amorphous Mg₀.₅₅Si₀.₂₅La₀.₂O₁.₃₅ was studied in ML-r2SCAN with HSE06's shift (remark: a learned potential made the glass; this method failed a lab check), where its estimated E_g (Tauc) equals 5.88 eV.

Cu₁₃Ga₃ (space group Amm2) was studied in ML-r2SCAN, quasi-harmonic to first order, where its direction-averaged linear expansion coefficient α_L(300 K) computed with the r2SCAN functional equals 16.4 ppm/K.

Within an ML model of a learned potential, amorphous SiAlYTiOxNy (Si:Al:Y:Ti = 38:32:23:7, O:N = 64:36) is found to have a density of 3.54 g/cm³.

Within ML-r2SCAN+rVV10, Rb₃ZnBr₅ (space group Pmn2₁) is found to have an electron effective mass of 0.41 m₀.

Within ML-r2SCAN+rVV10 with HSE06 band edges, Fm-3m SnF3(111) on P42/mnm SnO2(100) is found to have a ΔE_v (film relative to the substrate) of 1.35 eV.

Within an ML model of the study of a defect (r2SCAN, against HSE06's band edges), H at an interstitial site (Hᵢ) in ZrRuO₄ (space group Cmmm) (remark: further charges may be stable) is found to have a defect formation energy (DFE) with E_F at the center of the band gap, under defect-favoring growth conditions of 0.38 eV.

The (010) facet of strontium pyrovanadate (space group P2₁/c) was studied in ML-r²SCAN, where its r2SCAN-calculated hydrogen adsorption energy ΔE_H equals 0.03 eV.

the GaSb(001)/Sc₅Sn₃ interface was studied in ML-r2SCAN with HSE06 band edges (remark: this method failed a lab check), where its n-SBH equals 0.25 eV.

Within ML-PBEsol, YMn₅As₂N₂ (space group Cmcm) is found to have a bulk modulus K of 166 GPa.

C₉H₁₃IrO₃ (space group P1̄) was studied in ML-r2SCAN+rVV10, where its electron effective mass equals 5.3 m₀.

amorphous Ta₀.₂₈Y₀.₁₅Al₀.₁Se₀.₄₇ was studied in ML-r2SCAN+rVV10 (remark: a learned potential made the glass), where its Young's modulus (Y) equals 67 GPa.

Within ML-r2SCAN+rVV10, amorphous Zn45N10C31H14 at 2.811 g/cm³ (remark: a learned potential made the glass) is found to have an energy of formation ΔE_f of 0.17 eV per atom.